Values estimated by a neural network for real and hypothetical materials (not simulated directly).

| crystal | theory | remark | work of separation [J/m²] |
|---|---|---|---|
| P4/mmm MnPd(101) on Fddd TiGe2(111) | ML-r2SCAN+rVV10 | this method failed a lab check | 2.44 |
| P21/c La2SiO5(100) on I-43d Cu15Si4(110) | ML-r2SCAN+rVV10 | this method failed a lab check | 1.30 |
| WC(10-11)/CsS(011) interface | ML-r2SCAN+rVV10 | this method failed a lab check | 1.45 |
| TiSi$_{2}$(010) (Cmcm)/NaCl(100) interface, coincidence cell 2 | ML-r2SCAN+rVV10 | this method failed a lab check | 0.47 |
| BaZrO$_{3}$(100)/CsO(011) interface | ML-r2SCAN+rVV10 | this method failed a lab check | 0.40 |
| LiI(100)/BaZrO$_{3}$(100) interface | ML-r2SCAN+rVV10 | this method failed a lab check | 0.76 |
| TaGe$_{2}$(0001)/MgTiO$_{3}$(01-12) interface, coincidence cell 3 | ML-r2SCAN+rVV10 | this method failed a lab check | 1.43 |
| Pd$_{3}$Te$_{2}$(010)/InP(110) interface | ML-r2SCAN+rVV10 | this method failed a lab check | 1.32 |